Machine-learning estimates, not calculations

R-3m PtCoO2 (0001) deposited on Pnma Sr2Ge (010) by estimated r2SCAN+rVV10 (remark: this method failed a lab check: work of separation) -> ideal work of separation 3.82 J/m^2
Pmc21 AlGaN2 (010) [wurtzite (10-10)] deposited on Pnma Ca2GeO4 (010) by estimated r2SCAN+rVV10 -> ideal work of separation 1.43 J/m^2
P63/mmc YSF (0001) deposited on Fm-3m Na2Te (110) by estimated r2SCAN+rVV10 -> ideal work of separation 0.72 J/m^2
P63/mmc Mg (0001) deposited on I4/mcm Zr2Ni (101) by estimated r2SCAN+rVV10 -> ideal work of separation 2 J/m^2
Im-3m W (110) deposited on P-43m Cu3TaS4 (110) by estimated r2SCAN+rVV10 (remark: this method failed a lab check: work of separation) -> ideal work of separation 1.9 J/m^2
R-3m SrSn2As2(0001) on P21/m PbTi3O7(001) by estimated r2SCAN+rVV10 (remark: this method failed a lab check: work of separation) -> ideal work of separation 0.49 J/m^2
P6422 TaSi2 (10-11) deposited on R-3m NaInSe2 (10-11) by estimated r2SCAN+rVV10 (remark: this method failed a lab check: work of separation) -> ideal work of separation 0.99 J/m^2
Pm-3m K3AuO(100) on R-3c Cr2O3(01-12) by estimated r2SCAN+rVV10 -> ideal work of separation 0.82 J/m^2
Fd-3m YIr2 (100) deposited on Fm-3m HfB12 (110) by estimated r2SCAN+rVV10 -> ideal work of separation 4.13 J/m^2
Fd-3m Pd13Te3 (111) deposited on C2/c CaGa4O7 (20-1) by estimated r2SCAN+rVV10 (remark: this method failed a lab check: work of separation) -> ideal work of separation 1.66 J/m^2
P4mm BaTiO3 (100) deposited on R-3m LaCuO2 (01-12) by estimated r2SCAN+rVV10 -> ideal work of separation 1.63 J/m^2
P21/m Bi2In4S9(001) on R-3m SmSI(0001) by estimated r2SCAN+rVV10 -> ideal work of separation 0.2 J/m^2